Machine-learned estimates follow: all values approximate what the named method would give, and none is a calculation or measurement. Some random noise has been added.

The ML-predicted r2SCAN meta-GGA data give the dopant segregation energy (positive if the dopant prefers the semiconductor interior to every interface site) for an interface between Pt and Si(110) containing an extra sodium atom between lattice sites (remark: an idealized interface) as about -2.3 eV.
For the N_i defect at the interface of Si(110) with an overlayer of PdSi (remark: an idealized interface), we find the ML-predicted r2SCAN meta-GGA interfacial segregation energy to be -0.8 eV.
In the case of the (Se_Ge–Sb_Ge) defect complex in diamond-cubic Ge (Fd-3m), the binding energy (positive means attraction) for neutral defects from ML-predicted HSE06 hybrid DFT is 1.1 eV.
For NiAl(110) on V2C(111) (ζ-Fe2N structure) with chlorine at a coverage of 0.55 ML where the two meet (remark: not checked against measurements), the work of adhesion (energy per area to part the interface into relaxed surfaces, leaving the impurity where the energy is lower) at the ML-predicted r2SCAN meta-GGA level of theory is 0.2 J/m^2.
The ML-predicted HSE06 hybrid DFT value of the pairing energy (positive if bound) for neutral defects for the Ru-Ru pair (Ru_i–Ru_i) in diamond-cubic germanium is 1.2 eV.
Using ML-predicted r²SCAN+rVV10, we find that the work of separation after relaxation for the interface between Cu(111) and Al2O3(11-20) (corundum structure) containing a sheet density of 3.7e14 oxygen atoms per cm² (remark: this method failed a lab check: a work of adhesion's change between two substrates) is 2.00 J/m^2.
Checked the ML-predicted r2SCAN meta-GGA dopant segregation energy (positive if the dopant prefers the semiconductor interior to every interface site) for Co on SiGe(110) with iron at an interstitial site at the interface (remark: an idealized interface) and got -2.7 eV.
Result for nitrogen on the Si sublattice at the boundary between Si(001) and a film of a-Sc0.8Y0.2O1.5 (remark: an idealized interface; a learned potential made the glass), ML-predicted r2SCAN meta-GGA level, best-site segregation energy: -1.4 eV.
With exchange and correlation described by ML-predicted r2SCAN meta-GGA, the relaxed work of separation (cost per unit area of detaching the film, with the impurity on the more favourable face) for W(110) in contact with LaScO3(100) (orthorhombic perovskite structure) across an interface containing an amount of nitrogen equivalent to 0.75 ML (remark: not checked against measurements) is 1.3 J/m^2.
ML-predicted HSE06 hybrid DFT predicts the binding energy for neutral pair from neutral constituents (energy cost of separating the pair) for the ($\mathrm{Fe_{La}}$ + $\mathrm{Cr_{i}}$) complex in rhombohedral LaAlO$_{3}$ to be 5.1 eV.
For a single arsenic atom replacing Si sitting between the HfZn2 film and the Si(110) surface (remark: an idealized interface), the ML-predicted r2SCAN meta-GGA interfacial segregation energy (energy at the preferred interface site, taking the semiconductor interior as zero) is -1.1 eV.
For zinc at an interstitial site sitting between the ScCu2Ga (relaxed from COD 1524876) film and the Ge(001) surface (remark: an idealized interface), the solute segregation energy (energy with the dopant at its preferred interface site less that with it in the semiconductor) expected from ML-predicted r2SCAN meta-GGA is -2.1 eV.
Checked the ML-predicted r2SCAN meta-GGA best-site segregation energy (interface minus semiconductor interior) for carbon on the Si sublattice at the Si(110) face beneath a layer of Y (remark: an idealized interface) and got -0.53 eV.
